Surrogate-model predictions

formula & space group & case & theory & result \\
\hline
wurtzite BeO & - & interstitial Ti atoms, q = +3 & estimated r2SCAN & migration barrier 1.8 eV \\
fluorite-type CoSi2 & - & Zn(Si) diffusing via V(Si) & surrogate r2SCAN & long-range migration barrier 1.79 eV \\
C54 TiSi2 & - & Ca on the Si site paired with a Si vacancy & ML-predicted r2SCAN & migration barrier 1.83 eV \\
InGaAs2 & - & Pd interstitial in the +1 charge state, ordered zinc-blende & estimated r2SCAN & rate-limiting migration barrier 0.28 eV \\
HfO2 & - & interstitially diffusing Pd carrying total charge 0, polar orthorhombic & surrogate HSE06 & migration energy 1.11 eV \\
Ga2O3 & C2/m & Pt interstitial [+4], β-phase & ML-HSE06 & diffusion barrier 1.45 eV \\
zinc-blende ZnS & - & Pd in interstitial configuration with charge +1 & ML-predicted r2SCAN & migration enthalpy 0.37 eV \\
zinc-blende GaAs & - & Cd_Ga–V_Ga pair in the -4 charge state & ML-predicted r2SCAN & migration barrier 2.05 eV \\
Si3N4 & - & Se_i in the -2 charge state, β-phase & ML-estimated HSE06 & migration barrier 0.25 eV \\
ZnO & P63mc & Bi on interstitial sites [+3], wurtzite & ML-estimated HSE06 & kinetic barrier to long-range diffusion 1.27 eV \\
germanium & - & Ag(Ge) diffusing via V(Ge) [0] & ML-r2SCAN & energy barrier for diffusion (excluding formation) 0.98 eV \\
tetragonal ZrO2 & - & +4 state of mobile interstitial Ti & surrogate r2SCAN & activation energy for migration 2.15 eV \\
zinc-blende GaSb & - & 0 state of Ni_Ga bound to a nearest-neighbour Ga vacancy & ML-estimated r2SCAN & energy barrier for diffusion (excluding formation) 1.48 eV \\
GaN & - & 0 state of the Zr interstitial, wurtzite & surrogate HSE06 & activation energy for migration 1.72 eV \\
TiN & Fm-3m & Y on the N site paired with a N vacancy, rock-salt & estimated r2SCAN & migration barrier 3.55 eV \\
3C-SiC & - & +3 state of Lu on Si moving with a neighbouring V_Si & ML-predicted r2SCAN & migration barrier 5.66 eV \\
quartz-type GeO2 & - & P_i [+3] & estimated HSE06 & diffusion barrier 1.45 eV \\
silicon & - & vacancy-assisted Se on Si sites (with V_Si) carrying total charge +2 & surrogate r2SCAN & long-range migration barrier 1.99 eV \\
GaP & F-43m & Br_P with a neighbouring V_P carrying total charge -1, zinc-blende & estimated HSE06 & long-range migration barrier 2.95 eV \\
Al2O3 & R-3c & Te in interstitial configuration carrying total charge +2, corundum & ML-predicted r2SCAN & rate-limiting migration barrier 2.37 eV \\
SnO2 & P42/mnm & interstitially diffusing Mn, q = +4, rutile & surrogate r2SCAN & migration energy 1.04 eV \\
α-quartz SiO2 & - & +2 state of interstitial C & ML-predicted r2SCAN & diffusion barrier 1.57 eV \\
TiO2 & P42/mnm & vacancy-mediated Ag diffusion, rutile, on Ti's site, paired with a vacancy of Ti, charge -6 & ML-HSE06 & migration enthalpy 1.79 eV \\
BAs & - & interstitial Nb atom in charge state +4, zinc-blende & ML-r2SCAN & activation energy for migration 2.59 eV \\